# Properties predicted by machine learning for possibly hypothetical materials (not simulated directly)

Q: What does ML-r²SCAN give for Sn at infinite dilution in Rh?
A: The heat of solution with respect to the pure elemental solute is -0.70 eV.

Task: estimate the ML-r2SCAN+rVV10 and HSE06 result for Ge14H24At12MnN8Nb6 (Fm-3m, cubic).
Answer: static dielectric constant ε0 19.2

Q: What does ML-r²SCAN give for B13Hf6Ni42W39 metallic glass (remark: a learned potential made the glass)?
A: The density ρ is 14.27 g cm⁻³.

Q: What does ML-r2SCAN+rVV10 with HSE06 band edges give for Fm-3m La(111) on P4/mbm KAlF4(001) (remark: this method failed a lab check)?
A: The n-type Schottky barrier height is 3.07 eV.

Q: What does ML-HSE06 give for a-SiYAlTiOxNy (Si:Y:Al:Ti = 32:32:20:16, O:N = 60:40) (remark: a learned potential made the glass)?
A: The predicted electronic gap counting tail states is 3.41 eV.

Q: What does ML-r²SCAN give for the Y2In/AlP(001) contact?
A: The interfacial energy γ is -0.71 J/m2.

Q: What does ML-HSE06 give for a-Ga7Ge19Te74 (remark: a learned potential made the glass)?
A: The predicted band gap Eg excluding band-tail states is 1.25 eV.

Task: estimate the ML-r2SCAN+rVV10 result for Mo49Zr51 metallic glass (2.067 g/cc) (remark: a learned potential made the glass).
Answer: E_form 0.26 eV per atom

Task: estimate the ML-RPBE result for the (102) surface of SrCuSb2 (P4/nmm).
Answer: RPBE adsorption energy of H 0.10 eV

Q: What does ML-r2SCAN+rVV10 with HSE06 band edges give for antisite Ga on the Al sublattice in AlGaSr2Se5 (Cmc21, orthorhombic) (remark: further charges may be stable)?
A: The (+/0) thermodynamic transition level above the valence band edge is 0.15 eV.

Task: estimate the ML-r²SCAN result for Cd2Cu2Ba2Se5 (C2/m, monoclinic) (for T = 300 K).
Answer: lattice thermal conductivity κ_pure of isotopically pure material 0.81 W/(m·K)

Q: What does ML-r²SCAN give for the (110) surface of IrAsSe (P4/mbm)?
A: The surface energy per unit area is 1.38 J/m2.

Task: estimate the ML-r²SCAN result for a neutral vacant Cs site in Nb2LuRb2CsO8 (P-3m1, trigonal) (Cs-rich regime).
Answer: formation enthalpy 5.59 eV

Q: What does ML-r²SCAN give for the (111) surface of Sn10Ca11 (I4/mmm, tetragonal)?
A: The electron work function is 3.23 eV.

Q: What does ML-HSE06 give for a-Al0.57Ti0.43O1.715 (remark: a learned potential made the glass)?
A: The predicted electronic gap counting tail states is 4.23 eV.

Task: estimate the ML-r2SCAN+rVV10 result for Ag(001) on Ga-ended Ti2GaC(0001) (211 MAX structure) (remark: this method failed a lab check).
Answer: separation work 2.22 J/m2

Q: What does an ML model of a learned potential give for a-Al0.5Si0.28Sr0.22O1.53?
A: The density ρ is 3.07 g cm⁻³.

Q: What does ML-r²SCAN give for AlZn3YBaO7 (P63mc, hexagonal)?
A: The G-modulus is 49 GPa.

Task: estimate the ML-HSE06 result for Ti replacing Y in Ga2Y4O9 (P21/c, monoclinic) (remark: further charges may be stable).
Answer: (+/0) thermodynamic transition level above the valence band edge 3.98 eV

Q: What does ML-PBEsol give for SmNi4P2 (P42/mnm)?
A: The G-modulus is 82 GPa.

Q: What does ML-HSE06 give for Pb7Y8BaCs8Br48 (P-31c, trigonal)?
A: The predicted band gap is 4.42 eV.

Q: What does ML-r²SCAN give for ZnNi3Hf4 (I4/mmm, tetragonal)?
A: The predicted band gap is 0.00 eV.

Task: estimate the ML-r²SCAN result for Cr2SrO4 (Pnma, orthorhombic).
Answer: high-frequency dielectric constant ε∞ (r2SCAN) 5.08

Q: What does ML-r2SCAN with HSE06's shift give for a-Zn0.79Zr0.21O1.21 (remark: a learned potential made the glass; this method failed a lab check)?
A: The predicted optical band gap Eg from the Tauc plot is 3.14 eV.